Machine-learning estimates, not calculations

1. wurtzite GaN, Be on Ga's site next to interstitial H: ML-predicted HSE06 Fermi-level-dependent binding energy at the conduction band's bottom 0.91 eV
2. monoclinic HfO2, As on Hf's site next to interstitial F: ML-HSE06 equilibrium binding energy at the conduction band's bottom -0.21 eV
3. wurtzite AlN (space group P63mc), Be_Al-Cl_N complex: ML-estimated HSE06 binding energy in the neutral charge state 5.47 eV
4. crystalline InGaZnO4, with Ga and Zn ordered in rows, Hf_Ga-V_Ga complex: surrogate HSE06 pair binding energy (Hf_Ga(+1) + v_Ga(0) → Hf_Ga–v_Ga(+1)) 0.6 eV
5. alpha-quartz GeO2 (space group P3121), single P atom replacing Ge and Mg substituting for Ge side by side: ML-predicted HSE06 complex binding energy for total charge +2 0.52 eV
6. α-Al2O3, single W atom replacing Al and one Hf atom in place of a host Al atom side by side: estimated HSE06 binding energy (positive if they attract) (Fermi level at mid-gap) -0.12 eV
7. α-quartz SiO2 (space group P3221), O_i defect with the B-on-Si substitution as its nearest neighbour: estimated HSE06 charge-neutral pair binding energy 1.99 eV